Read every value below as a machine-learned estimate of what the stated method would give, not as a calculation or measurement. Some random noise has been added.

Note that the surrogate r2SCAN segregation energy per dopant atom for Bi substituting for Si at the Ti3Ga/Si(111) interface (remark: an idealized interface) is -1.2 eV.
We consider a single Co interstitial at the interface between Ta and Si(110) (remark: an idealized interface), for which the surrogate r2SCAN segregation energy per atom (most stable interface position minus a position inside the semiconductor) is -2.34 eV.
In surrogate r2SCAN, the interfacial segregation energy associated with an extra Mn atom between lattice sites at the interface that Si(110) forms with SrSi (relaxed from COD 1538529) (remark: an idealized interface) is -1.56 eV.
The short answer is that the surrogate r2SCAN solute segregation energy (energy with the dopant at its preferred interface site less that with it in the semiconductor) for one W atom in an interstitial position at the interface between Er (hcp) and Si(110) (remark: an idealized interface) is about -2.1 eV.
Next is the Ag_i defect at the Si(001) face beneath a layer of amorphous Lu0.8Ti0.2O1.6 (remark: an idealized interface; a learned potential made the glass), where surrogate r2SCAN puts the interface segregation energy (referenced to the dopant inside the semiconductor, negative if the best interface site attracts it) at -0.72 eV.
We report the surrogate r2SCAN interfacial segregation energy for Mg on a host lattice site at the junction of Os (hcp) and Si(111) (remark: an idealized interface) as -3.89 eV.
This section concerns Sn on the Si sublattice at the Mo/SiGe(001) interface (remark: an idealized interface), whose energy of segregation (dopant at the optimal interface site minus dopant in the semiconductor) in surrogate r2SCAN is -0.4 eV.
In the case of Lu on Si(110) with As occupying one Si site at the interface (remark: an idealized interface), the best-site segregation energy (interface minus semiconductor interior) from surrogate r2SCAN is -1.5 eV.
At the surrogate r2SCAN level, the interface segregation energy (lowest-energy interface site minus semiconductor bulk site) for an interstitial Au atom at the boundary between Si(111) and a film of NiGe (remark: an idealized interface) is about -1.3 eV.
For an interface between V2B3 and Si(001) containing the S_i defect (remark: an idealized interface), the interfacial segregation energy expected from surrogate r2SCAN is -2.1 eV.
The entry for the HfGe2/Si(001) heterointerface hosting one Co atom in an interstitial position (remark: an idealized interface) records the surrogate r2SCAN segregation energy per dopant atom as -2.3 eV.
Next is the Ru_i defect at the interface between LaH2 (relaxed from COD 1538926) and Si(111) (remark: an idealized interface), where surrogate r2SCAN puts the energy of segregation (dopant at the optimal interface site minus dopant in the semiconductor) at -1.4 eV.
Entry for the Sc interstitial at the interface of TaCr2 on Si(111) (remark: an idealized interface): surrogate r2SCAN dopant segregation energy = -2.3 eV.
Surrogate r2SCAN | Ru at an interstitial site at an interface site in the Bi/Ge(001) stack (remark: an idealized interface) | interface segregation energy (referenced to the dopant inside the semiconductor, negative if the best interface site attracts it) | -1.0 eV
